Values estimated by a neural network for real and hypothetical materials (not first-principles results)

When the point defect Ni_Bi in bismuth chloride oxide (P4/nmm, tetragonal) is calculated with ML-r2SCAN+rVV10 with HSE06 band edges (remark: further charges may be stable), the (−1/0) acceptor level above the valence band is 0.98 eV. We ran ML-r2SCAN meta-GGA on Cu₈NiGa₇O₁₆ (P1, triclinic) and found that its G is 31.9 GPa. We ran ML-GGA-PBEsol on a Sr₂Co₂Si₂C(20-1) slab (C2/m, monoclinic) and found that its surface energy γ is 1.11 J m-2. When Al2MoO6 (P2/c) is calculated with ML-r2SCAN meta-GGA, the predicted band gap Eg is 2.14 eV. When the interface between AgMg(110) and α-silicon nitride-structured Si₃N₄(0001) is calculated with ML-r2SCAN+rVV10 with HSE06 band edges, the Ec − EF at the interface is 3.69 eV. We ran ML-r2SCAN with HSE06 band edges on Gd on Zn's site in MgZnO2 (R-3m) (in the growth that favours it most) (remark: further charges may be stable) and found that its defect formation energy at mid-gap is 0.17 eV. We ran ML-r2SCAN meta-GGA on the (100) surface of Sc5Sn3IrRh3 (P213) and found that its E_ads(S) from r2SCAN is -2.91 eV. When MgV₂Rh₃Sb₃ (Cc, monoclinic) is calculated with ML-r2SCAN meta-GGA, the formation energy per atom is -0.57 eV per atom. We ran ML-r2SCAN meta-GGA on Fe and Sc on each other's sites in Y₃Sc₂Fe₃S₁₂ (Ia-3d, cubic) (charge: 0) and found that its antisite pair formation energy (nearby sites) is 1.28 eV. We ran ML-r2SCAN meta-GGA on Sc₅Si₃/Si(110), with interfacial Ge and found that its interfacial energy is 0.59 J m-2. When Fm-3m SrCl2(111) on Pmc21 ScAlN2(010) [wurtzite (10-10)] is calculated with ML-r2SCAN+rVV10 with HSE06 band edges, the valence band offset ΔEv (positive if lower in ScAlN₂) is -2.83 eV. We ran ML-r2SCAN meta-GGA on F-doped Al at 900 K and found that its free energy of grain boundary segregation is -0.72 eV. When Cu2BeSnS4 (I-42m) is calculated with an ML model of an optimally tuned hybrid with spin-orbit coupling, the predicted band gap Eg is 1.24 eV. When amorphous Lu0.5Si0.5N1.17 on monolayer MoTe2 is calculated with ML-r2SCAN with hybrid band edges (remark: a learned potential made the glass; this method failed a lab check), the conduction band offset (Lu₀.₅Si₀.₅N₁.₁₇ relative to MoTe₂) is 1.49 eV. We ran ML-r2SCAN with HSE06 band edges on Zr₂Ag/β-Ga₂O₃(100) (remark: this method failed a lab check) and found that its Ec − EF at the interface is 0.06 eV. When ordered ZnNiSe₀.₅S₁.₅ (P2₁, monoclinic) is calculated with ML-r2SCAN meta-GGA, the compression modulus is 78 GPa.